Machine-learning estimates for possibly hypothetical materials (not simulated directly).

crystal; space group; theory; γ_surf [J/m2]
tetragonal HfBa24Si7O40 (101) surface; I-4m2; ML-r2SCAN meta-GGA; 0.79
monoclinic Nb7TaSiGe7F8 (100) surface; Pm; ML-r2SCAN meta-GGA; 0.20